Approximate values from a learned model for known or invented materials (not simulated directly)

ML-r2SCAN+rVV10 run on MgTiO3(0001) on top of ZnO(11-20) (remark: this method failed a lab check) finished: work of separation = 1.66 J/m²
ML-r2SCAN with hybrid band edges run on amorphous Al0.8Sc0.2O1.5/Si3Ge (remark: a learned potential made the glass; this method failed a lab check) finished: electron barrier = 2.02 eV
ML-HSE06 run on Ba4O3H2 (space group Cmce), (010) surface, from the bulk band edges finished: ionization energy = 3.99 eV
ML-r²SCAN run on B2EuO6Ra2 (space group C2/m, monoclinic) finished: plasma frequency = 0.36 eV
ML-r²SCAN run on CsC6O3NH4 (space group P21/c) finished: bulk modulus = 15.2 GPa
ML-RPBE run on CuO3Ti(010) surface (space group Amm2, orthorhombic) finished: adsorption energy of O by RPBE = 2.91 eV
ML-r²SCAN run on AgF6LiSn (space group P-31c, trigonal) finished: hole mass = 6.3 m_e
ML-r2SCAN+rVV10 run on Br2H14N14O2Se (space group P-1, triclinic) finished: mean electron mass = 4.9 m_e